Machine-learning estimates, not calculations

surrogate r2SCAN meta-GGA gives Bi_i migration in zinc-blende GaP (q = +1) a migration barrier of 1.09 eV.
estimated HSE06 hybrid DFT gives Sb migration by the vacancy mechanism in Ge [Fd-3m] (diamond-cubic, on Ge's site, paired with a vacancy of Ge, charge +2) a migration barrier of 1.22 eV.
surrogate HSE06 hybrid DFT predicts that vacancy-mediated P diffusion on the O sublattice in anatase TiO2 (q = +1) has a migration barrier of 2.14 eV.
surrogate r2SCAN meta-GGA predicts that vacancy-mediated Lu diffusion on the Ta sublattice in bcc Ta has a migration barrier of 1.03 eV.
estimated r2SCAN meta-GGA predicts that vacancy-mediated I diffusion on the Cu sublattice in fcc Cu has a migration barrier of 0.88 eV.
ML-predicted r2SCAN meta-GGA gives vacancy-mediated Zr diffusion on the Ga sublattice in zinc-blende GaSb (q = -4) a migration barrier of 2.01 eV.
ML-predicted r2SCAN meta-GGA predicts that interstitial vanadium diffusion in monoclinic ZrO2 (q = +2) has a migration barrier of 2.7 eV.
ML-r2SCAN meta-GGA predicts that Sb migration by the interstitial mechanism in CaF2 [Fm-3m] (fluorite-type, charge +1) has a migration barrier of 1.08 eV.
ML-estimated r2SCAN meta-GGA gives W_i migration in zinc-blende CdTe (q = +2) a migration barrier of 1.02 eV.
surrogate r2SCAN meta-GGA predicts that W_i migration in α-quartz GeO2 (q = +3) has a migration barrier of 1.16 eV.
surrogate HSE06 hybrid DFT gives vacancy-mediated Be diffusion on the Zn sublattice in zinc-blende ZnS (q = -2) a migration barrier of 1.53 eV.
estimated HSE06 hybrid DFT predicts that Br_i migration in zinc-blende ZnTe (q = +3) has a migration barrier of 1.42 eV.
ML-estimated r2SCAN meta-GGA predicts that In migration by the vacancy mechanism in Au [Fm-3m] (fcc, on Au's site, paired with a vacancy of Au) has a migration barrier of 0.79 eV.
ML-predicted HSE06 hybrid DFT gives interstitial vanadium diffusion in bulk 2H-WS2 (q = +2) a migration barrier of 1.44 eV.
ML-r2SCAN meta-GGA gives Be_i migration in ordered zinc-blende InGaAs2 (q = 0) a migration barrier of 0.8 eV.
ML-estimated HSE06 hybrid DFT predicts that C_i migration in ordered zinc-blende SiGe (q = -2) has a migration barrier of 1.04 eV.
surrogate r2SCAN meta-GGA gives S_i migration in rhombohedral LaAlO3 (q = +2) a migration barrier of 1.51 eV.
surrogate r2SCAN meta-GGA predicts that Mo_i migration in zinc-blende AlAs (q = +3) has a migration barrier of 1.73 eV.
ML-estimated r2SCAN meta-GGA gives Ni_i migration in wurtzite ZnO (q = 0) a migration barrier of 0.68 eV.
ML-estimated r2SCAN meta-GGA predicts that Fe_i migration in α-quartz SiO2 (q = +3) has a migration barrier of 0.25 eV.
ML-estimated r2SCAN meta-GGA gives vacancy-mediated La diffusion on the Co sublattice in hcp Co a migration barrier of 1.53 eV.
estimated r2SCAN meta-GGA predicts that Ge_i migration in wurtzite BeO (q = 0) has a migration barrier of 1 eV.
ML-r2SCAN meta-GGA gives Br_i migration in diamond-cubic Si (q = +3) a migration barrier of 2 eV.
ML-predicted HSE06 hybrid DFT gives vacancy-mediated Si diffusion on the N sublattice in wurtzite AlN (q = 0) a migration barrier of 4.96 eV.
ML-predicted r2SCAN meta-GGA gives N_i migration in garnet Y3Al5O12 (q = -3) a migration barrier of 1.48 eV.
ML-estimated HSE06 hybrid DFT predicts that Si_i migration in rhombohedral LiTaO3 (q = +2) has a migration barrier of 1.48 eV.
ML-r2SCAN meta-GGA predicts that P_i migration in bulk 2H-MoS2 (q = +1) has a migration barrier of 0.92 eV.
ML-estimated r2SCAN meta-GGA predicts that vacancy-mediated C diffusion on the Ni sublattice in fcc Ni has a migration barrier of 1.23 eV.
ML-estimated r2SCAN meta-GGA gives Sr migration by the vacancy mechanism in GaN [P63mc] (wurtzite, on Ga's site, paired with a vacancy of Ga, charge -4) a migration barrier of 2.6 eV.
surrogate r2SCAN meta-GGA gives Co_i migration in 4H-SiC (q = +3) a migration barrier of 3.02 eV.
estimated HSE06 hybrid DFT gives W_i migration in zinc-blende InP (q = 0) a migration barrier of 1.33 eV.
surrogate HSE06 hybrid DFT predicts that vacancy-mediated C diffusion on the O sublattice in bixbyite Sc2O3 (q = -2) has a migration barrier of 3.15 eV.